| crystal | space group | functional | static relative permittivity |
|---|---|---|---|
| YNi2ScO7 | Imma | ML-r²SCAN+U, with HSE06's ε∞ | 22.1 |